{"formula": "bismuth(0001)/Pt-terminated PtCoO2(0001)", "xc": "ML-r2SCAN+rVV10", "remark": "this method failed a lab check", "work of separation [J/m²]": 2.80}
{"formula": "cadmium(0001)/barium oxide (110)", "xc": "ML-r2SCAN+rVV10", "remark": "this method failed a lab check", "work of separation [J/m²]": 0.98}
{"formula": "antimony(0001)/Al-terminated Ti2AlN(0001)", "xc": "ML-r2SCAN+rVV10", "remark": "this method failed a lab check", "work of separation [J/m²]": 0.83}
{"formula": "K(110) on TiSi2(010) (C54 structure)", "xc": "ML-r2SCAN+rVV10", "remark": "this method failed a lab check", "work of separation [J/m²]": 0.91}
{"formula": "Ga(010) on B-ended TiB2(0001) (aluminium diboride structure)", "xc": "ML-r2SCAN+rVV10", "remark": "this method failed a lab check", "work of separation [J/m²]": 2.97}
{"formula": "copper(111)/zinc aluminate (001)", "xc": "ML-r2SCAN+rVV10", "remark": "this method failed a lab check", "work of separation [J/m²]": 0.87}
{"formula": "iron(110)/polar orthorhombic hafnia-type hafnium oxide (210)", "xc": "ML-r2SCAN+rVV10", "remark": "this method failed a lab check", "work of separation [J/m²]": 1.69}
{"formula": "CuAu(101)/rutile-type germanium dioxide (101)", "xc": "ML-r2SCAN+rVV10", "remark": "this method failed a lab check", "work of separation [J/m²]": 1.15}
{"formula": "iron(110)/C49-type titanium disilicide (111)", "xc": "ML-r2SCAN+rVV10", "remark": "this method failed a lab check", "work of separation [J/m²]": 3.77}
{"formula": "Pt3Sn(111)/tetragonal zirconia-type hafnium oxide (001)", "xc": "ML-r2SCAN+rVV10", "remark": "this method failed a lab check", "work of separation [J/m²]": 0.87}
{"formula": "silver(001)/yttrium fluoride (111)", "xc": "ML-r2SCAN+rVV10", "remark": "this method failed a lab check", "work of separation [J/m²]": 0.49}
{"formula": "In(101) on WB(112) (α-MoB structure)", "xc": "ML-r2SCAN+rVV10", "remark": "this method failed a lab check", "work of separation [J/m²]": 1.87}
{"formula": "cadmium(0001)/titanium monoboride (101)", "xc": "ML-r2SCAN+rVV10", "remark": "this method failed a lab check", "work of separation [J/m²]": 1.98}
{"formula": "gold(001)/Sr-terminated strontium hafnate (101)", "xc": "ML-r2SCAN+rVV10", "remark": "this method failed a lab check", "work of separation [J/m²]": 0.96}
{"formula": "antimony(0001)/Ta-terminated ditantalum boride (001)", "xc": "ML-r2SCAN+rVV10", "remark": "this method failed a lab check", "work of separation [J/m²]": 2.21}
{"formula": "cobalt(0001)/dimolybdenum nitride (101)", "xc": "ML-r2SCAN+rVV10", "remark": "this method failed a lab check", "work of separation [J/m²]": 3.68}
{"formula": "palladium(111)/dinickel silicide (101)", "xc": "ML-r2SCAN+rVV10", "remark": "this method failed a lab check", "work of separation [J/m²]": 3.97}
{"formula": "gallium(010)/lanthanum aluminate (10−14)", "xc": "ML-r2SCAN+rVV10", "remark": "this method failed a lab check", "work of separation [J/m²]": 1.03}
{"formula": "rhodium(111)/graphite-type carbon(0001)", "xc": "ML-r2SCAN+rVV10", "remark": "this method failed a lab check", "work of separation [J/m²]": 0.64}
{"formula": "Ni(001) on RhSi(001) (FeSi structure)", "xc": "ML-r2SCAN+rVV10", "remark": "this method failed a lab check", "work of separation [J/m²]": 4.02}
{"formula": "Tl(0001) on RuB2(110) (ruthenium diboride structure)", "xc": "ML-r2SCAN+rVV10", "remark": "this method failed a lab check", "work of separation [J/m²]": 1.60}
{"formula": "tantalum(110)/pentamolybdenum trisilicide (101)", "xc": "ML-r2SCAN+rVV10", "remark": "this method failed a lab check", "work of separation [J/m²]": 4.90}
{"formula": "gold(001)/TiAl-terminated Ti3AlN(001)", "xc": "ML-r2SCAN+rVV10", "remark": "this method failed a lab check", "work of separation [J/m²]": 3.54}
{"formula": "calcium(111)/yttrium fluoride (111)", "xc": "ML-r2SCAN+rVV10", "remark": "this method failed a lab check", "work of separation [J/m²]": 0.89}
{"formula": "CuAu(101)/B-terminated zirconium diboride (0001)", "xc": "ML-r2SCAN+rVV10", "remark": "this method failed a lab check", "work of separation [J/m²]": 3.37}
{"formula": "zirconium(0001)/niobium pentoxide (110)", "xc": "ML-r2SCAN+rVV10", "remark": "this method failed a lab check", "work of separation [J/m²]": 3.38}
{"formula": "CuAu(101)/BaO-terminated barium zirconate (001)", "xc": "ML-r2SCAN+rVV10", "remark": "this method failed a lab check", "work of separation [J/m²]": 0.80}
{"formula": "tin(100)/calcium fluoride (110)", "xc": "ML-r2SCAN+rVV10", "remark": "this method failed a lab check", "work of separation [J/m²]": 0.33}
{"formula": "antimony(0001)/titanium nitride (110)", "xc": "ML-r2SCAN+rVV10", "remark": "this method failed a lab check", "work of separation [J/m²]": 1.30}
{"formula": "Nb(110) on MoSi2(110) (molybdenum disilicide structure)", "xc": "ML-r2SCAN+rVV10", "remark": "this method failed a lab check", "work of separation [J/m²]": 4.58}
{"formula": "Rh(111) on ZrC(110) (rock salt structure)", "xc": "ML-r2SCAN+rVV10", "remark": "this method failed a lab check", "work of separation [J/m²]": 4.88}
{"formula": "NiAl(110) on Y2Si2O7(110) (thortveitite structure)", "xc": "ML-r2SCAN+rVV10", "remark": "this method failed a lab check", "work of separation [J/m²]": 0.96}